ML estimates (not first-principles results).

At the ML-r2SCAN+rVV10 and r2SCAN level, Mg6Pb2Se7SO2 (P3m1) shows a hydrostatic piezoelectric strain coefficient (magnitude) of 7.3 pC/N.

At the ML-r2SCAN+U and HSE06 level, U3O6S2 (Amm2) shows a hydrostatic piezoelectric strain coefficient (magnitude) of 3.2 pC/N.

At the ML-r2SCAN level, hexagonal Ca4Zn3F14 (P-62m, hexagonal) shows a hydrostatic piezoelectric strain coefficient (magnitude) of 0.0 pC/N.

At the ML-r2SCAN+U and HSE06 level, rhombohedral SrMn2SnO6 (R3, rhombohedral) shows a hydrostatic piezoelectric strain coefficient (magnitude) of 3.0 pC/N.

At the ML-r2SCAN level, B3AsO6 (C2) shows a hydrostatic piezoelectric strain coefficient (magnitude) of 11.1 pC/N.

According to ML-r2SCAN, orthorhombic Ca4Tl6O13 (Amm2, orthorhombic) has a hydrostatic piezoelectric strain coefficient (magnitude) of 0.9 pC/N.

At the ML-r2SCAN+rVV10 and r2SCAN level, tetragonal Mg2SnS4 (I-42m, tetragonal) shows a hydrostatic piezoelectric strain coefficient (magnitude) of 0.0 pC/N.

According to ML-r2SCAN+rVV10 and r2SCAN, tetragonal Mg6Sn3TeSe15 (I4mm, tetragonal) has a hydrostatic piezoelectric strain coefficient (magnitude) of 2.5 pC/N.